| crystal | symmetry | case | functional | remark | trap level Et − Ev (0/+1) [eV] |
|---|---|---|---|---|---|
| MgSnN2 | I-42d | In on Mg's site | ML-r²SCAN with HSE06 band edges | further charges may be stable | 2.1 |